Surrogate-model predictions

Calculations on Pm-3m MgAu(110) on R-3 MgPSe3(0001) with ML-r²SCAN+rVV10 (remark: this method failed a lab check: work of separation) yield a work of separation per unit area of 0.5 J/m².
With ML-r²SCAN+rVV10, we obtain for Dy (0001) [P6₃/mmc]/InSb (111)A [F-43m] (remark: this method failed a lab check: work of separation) a work of separation per unit area of 2.1 J/m².
Calculations on the Al₂SiO₅ (001)/Pd (111) interface with ML-r²SCAN+rVV10 (remark: this method failed a lab check: a work of adhesion's change between two substrates) yield an interface separation energy of 1 J/m².
With ML-r²SCAN+rVV10, we obtain for Cu₂GeTe₃ (101) [Imm2]/Ca₂AsI (0001) [R-3m] (remark: this method failed a lab check: work of separation) a work of separation per unit area of 0.3 J/m².